Surrogate-model predictions for materials that may not exist (not calculations).

crystal, symmetry, case, theory, remark, result
tetragonal HfTiGe, I4/mmm, (1 1 0) slab, ML-r²SCAN, -, E_ads of H2O (r2SCAN) -1.2 eV
amorphous Y52Se48 oxynitride with 40% N, -, -, ML-r²SCAN, a learned potential made the glass, predicted E_g including tail states 2.5 eV
amorphous Zn72Si13Y9Sc6 oxide, -, -, ML-r²SCAN+rVV10, a learned potential made the glass, per-atom formation energy -2.2 eV/atom
Sr0.5Pb0.5Zr0.75Hf0.25O3/K0.5Na0.5Ta0.25Nb0.75O3 on CaZrO3(001), -, -, an ML model of a dielectric-dependent hybrid+SOC, this method failed a lab check, valence band offset E_v(first layer) − E_v(second layer) 0.8 eV
triclinic Y2Sc8InCo14Si13, P1, (1 0 0) slab, ML-RPBE, -, RPBE adsorption energy of C 1.7 eV
hexagonal InCo4SnAs3P, P-6m2, -, ML-r²SCAN+rVV10, without LO-TO splitting, ω_max(Γ) 349 1/cm
Mn2CoGaN, P4/mmm, "neutral N vacancy, N-rich", ML-GGA-PBEsol, -, formation enthalpy 1.2 eV
Sc2S3, Cc, Au on Sc's site, ML-r²SCAN+rVV10 with HSE06 band edges, further charges may be stable, ε(-1/0) − E_v 0.8 eV
KNaTiS3, P-421c, -, ML-r²SCAN+rVV10, -, predicted bandgap energy 1.6 eV
trigonal K6La3Zr2Sc3Te16, P3, -, ML-r²SCAN+rVV10, -, hole effective mass 0.6 m_0
C7H3NO4Zn, Pna21, -, ML-r²SCAN, -, hole effective mass 10 m_0
I4/mcm Ta2Ni(211) on Pn-3m SiC2N4(110), -, -, ML-r²SCAN+rVV10, this method failed a lab check, interface separation energy 1.7 J/m2
"Ti3AlC2 on top of Si(111), with segregated W", -, -, ML-r²SCAN, -, specific interfacial energy -0.9 J/m2
amorphous Ge78Al15Ta7 oxide, -, -, an ML model of a learned potential, -, density 3.4 g/cm³
AgNbO3/PbSnO3 interface on a (001) KTa0.25Nb0.75O3 substrate, -, -, an ML model of a dielectric-dependent hybrid+SOC, this method failed a lab check, valence band offset E_v(first layer) − E_v(second layer) 0.3 eV
InGaSb (In fraction 0.0625)/In0.25Al0.3125Ga0.4375As0.25Sb0.75 interface on a (110) AlAs substrate, -, -, ML-HSE06+SOC, this method failed a lab check, conduction band offset E_c(second layer) − E_c(first layer) 0.1 eV
La6Co12Bi3P4Ru, R3, -, ML-HSE, without LO-TO splitting, ω_max(Γ) 382 1/cm
tetragonal Y2Rb7O2Br7Cl2, P4/nmm, -, ML-r²SCAN, -, bulk modulus B_0 20 GPa
I-42d MgGeP2(100) on Cmc21 Ge2ON2(110), -, -, ML-r²SCAN+rVV10 with HSE06 band edges, -, valence band offset E_v(film) − E_v(substrate) 2.3 eV
orthorhombic EuCl2, Pbca, (0 1 1) slab, ML-r²SCAN, -, surface energy γ 0.4 J/m2
orthorhombic La3Pd2Si9, Immm, -, ML-r²SCAN, -, G 60 GPa
monoclinic Ag2AlO(BO3), P2_1, -, ML-r²SCANh, -, total (electronic + ionic) dielectric constant 7
Fe3Hf gate electrode on SiO2, -, -, ML-r²SCAN, a learned potential made the glass, work of separation W_sep without relaxation 2.3 J/m2
orthorhombic Ba9As16Se9, Pmn2_1, -, ML-r²SCAN+rVV10, -, G 16 GPa